Estimated by a model fitted to DFT

We ran ML-predicted HSE06 on Sc on Sr's site next to interstitial K in tetragonal SrTiO3 (I4/mcm) and found that its binding energy with the Fermi level at mid-gap is 0.14 eV. We ran estimated HSE06 on a Hf atom occupying a Zn site beside a Cl_Se substitution in zinc-blende ZnSe and found that its charge-conserving binding energy for Cl_Se(+1) + Hf_Zn(+2) → Cl_Se–Hf_Zn(+3) is -0.85 eV. We ran estimated HSE06 on the Be_Ga-Cr_i pair in wurtzite GaN (P63mc) and found that its complex binding energy, Be_Ga(-1) + Cr_i(+3) → Be_Ga–Cr_i(+2) is 2.66 eV. We ran estimated HSE06 on an O_Se substitution next to an extra, interstitial Cr atom in 2H-WSe2 and found that its binding energy (positive if they attract) (Fermi level at the conduction band's bottom) is 0.18 eV. When the B_Y-Fe_i pair in bixbyite Y2O3 is calculated with ML-predicted HSE06, the binding energy (positive if they attract) (between neutral defects) is 1.07 eV. When substitutional O on the As site and Al at a site normally held by Ga side by side in zinc-blende GaAs is calculated with estimated HSE06, the binding energy of the pair in charge state -1 is 0.58 eV. We ran ML-estimated HSE06 on the W_Al-N_i pair in α-Al2O3 and found that its binding energy (attraction positive) for W_Al(0) + N_i(-1) → W_Al–N_i(-1) is 1.03 eV. We ran ML-predicted HSE06 on the Zn_C-F_i complex in 4H-SiC and found that its neutral-state association energy is 2.61 eV.